According to ML-r2SCAN+U, Cs₄Zn₃F₁₀ (001) in I4/mmm, no. 139 has a valence band maximum below the vacuum level of 5.43 eV.
At the ML-r2SCAN+rVV10 level, hexagonal Zr₅Al₃C(101̄0) on a cubic ScPt₃(111) substrate (remark: this method failed a lab check) shows an ideal work of separation of 4.13 J m-2.
At the ML-r2SCAN+rVV10 level, the B-terminated YB₂(0001)–Al(001) interface (remark: this method failed a lab check) shows an ideal work of separation of 4.17 J m-2.
At the ML-r2SCAN+rVV10 with HSE06 band edges level, fcc Cu(111)/monoclinic InNbO₄(110) (remark: this method failed a lab check) shows an Ec − EF at the interface of 1.47 eV.
At the ML-r2SCAN level, CsYZrThTe₂ in P4mm, no. 99 shows a bulk elastic modulus of 39.0 GPa.
At the ML-r2SCAN level, SnP₂O₆ in Pnma, no. 62 (temperature: 300) shows an isotopically pure average lattice thermal conductivity at 300 K (r2SCAN, BTE) of 1.49 W/(m·K).
According to ML-r2SCAN, a neutral vacant S site in Mg₃V₂S₈ in Cmce, no. 64 (S-rich chemical potentials) has an E_form of 2.29 eV.
At the ML-r2SCAN level, Sr₈Sb₄Pt₉Au₃ in R3m, no. 160 shows a plasma energy ħω_p of 2.61 eV.
At the ML-r2SCAN with HSE06 band edges level, interstitial N in Hf₂N₂IBr in I2₁2₁2₁, no. 24 (remark: further charges may be stable) shows a trap level Et − Ev (1+/0) of 0.62 eV.
According to ML-r2SCAN, Mg3BeTe2S2 in P-43m has a static εr of 7.4.
According to ML-r2SCAN+rVV10, Na₂ZrV₃In₃Cl₁₅ in P2₁, no. 4 has an electron effective mass of 13.9 mₑ.
According to ML-r2SCAN, LaAg₂Zn in Cmcm, no. 63 has a formation energy of -0.26 eV/atom.
At the ML-r2SCAN+rVV10 level, amorphous Cr₂₈Nb₁₆N₃₆H₂₀ (at.%, density 2.996 g/cm³) (remark: a learned potential made the glass) shows an E of 320 GPa.
At the ML-r2SCAN level, amorphous Ti₀.₆₃Si₀.₃₇O₁.₄₃N₀.₃₈ (remark: a learned potential made the glass) shows a predicted band gap including tail states of 2.10 eV.
According to ML-r2SCAN, CdZr₂Se₄ in Fd3̄m, no. 227 has a formation energy of -1.27 eV/atom.
At the ML-PBEsol level, Eu₃Ti₃MnSe₁₁ in P1, no. 1 shows an electron-phonon resistivity at 300 K of 180 micro-ohm cm.